# Estimates from a network trained on simulations for known or invented materials

ML-r²SCAN+rVV10 with HSE06 band edges gives a HfO$_{2}$(111) (Fm$\bar{3}$m)/HfSe$_{2}$(0001) (P$\bar{3}$m1) heterostructure a valence-band offset (film minus the substrate) of -1.60 eV.